compound	space group	theory	largest atomic magnetic moment [Bohr magnetons]
Li3MgGa3IrO8	P2, no. 3	ML-HSE06 hybrid DFT	0.53
Sc3ZrFe6Al2	I4mm	ML-DFT (PBEsol)	1.27